Machine-learning estimates, not calculations

When As replacing O adjacent to Nb replacing Hf in ferroelectric orthorhombic hafnium oxide is calculated with ML-estimated HSE06 hybrid DFT (remark: shallow levels aren't counted), the (−2/−1) double acceptor level below the conduction band is 1.41 eV.